ML estimates for materials that may not exist (not simulated directly)

* In4Sb8Te3Se15 (#26): ML-r2SCAN average lattice thermal conductivity κL at 300 K without isotope scattering (Boltzmann transport equation, r2SCAN) 0.65 W/m·K
* GaFeMoP2SeO6 (#4), temperature: 300: ML-r2SCAN average lattice thermal conductivity κL at 300 K without isotope scattering (Boltzmann transport equation, r2SCAN) 4.2 W/m·K
* LiVRhGa (#3), at 300 K: ML-r2SCAN lattice thermal conductivity κl in the absence of isotopic disorder 13.3 W/m·K
* LuBiClF11 (#9), at 300 K: ML-r2SCAN lattice thermal conductivity κl in the absence of isotopic disorder 0.67 W/m·K
* aluminum iodide (AlI3) (#64), at 300 K: ML-r2SCAN lattice thermal conductivity κl in the absence of isotopic disorder 0.47 W/m·K
* Ba2Li2Mg3Bi3Sb (P-1), at 300 K: ML-r2SCAN+rVV10 lattice thermal conductivity κl in the absence of isotopic disorder 2.02 W/m·K
* K5SrTaP4 (#9), temperature: 300: ML-r2SCAN+rVV10 average lattice thermal conductivity κL at 300 K without isotope scattering (Boltzmann transport equation, r2SCAN) 0.68 W/m·K
* CsPd2O3 (#166): ML-r2SCAN average lattice thermal conductivity κL at 300 K without isotope scattering (Boltzmann transport equation, r2SCAN) 6.5 W/m·K
* LiCa2BTe4 (Pmn21): ML-r2SCAN average lattice thermal conductivity κL at 300 K without isotope scattering (Boltzmann transport equation, r2SCAN) 1.17 W/m·K
* SiAsSe3 (#148), at 300 K: ML-r2SCAN+rVV10 lattice thermal conductivity κl in the absence of isotopic disorder 1.88 W/m·K
* Rb2Pd3Se4 (Fmmm): ML-r2SCAN average lattice thermal conductivity κL at 300 K without isotope scattering (Boltzmann transport equation, r2SCAN) 1.31 W/m·K
* Ba4GaNbO8 (#65), at 300 K: ML-r2SCAN lattice thermal conductivity κl in the absence of isotopic disorder 4.2 W/m·K